GeSi2N4 (P21/m) was studied in ML-DFT (r2SCAN) (remark: without LO-TO splitting), where its highest-frequency Γ mode without LO–TO splitting equals 1015 cm-1.